Machine-learning estimates, not calculations

formula, space group, system, functional, association energy for (Al_Si–Pd_C)′′ formed from Al_Si′ + Pd_C′ (positive if bound) [eV]
4H-CSi, "P63mc, no. 186", complex formed by aluminum at the silicon position and palladium at the carbon position, ML-estimated DFT-HSE06, -0.3